Neural-network predictions (not simulated directly):

At the ML-r2SCAN meta-GGA level, SrMg3Al2 (Pmma) shows a lowest plasma frequency of 2.67 eV.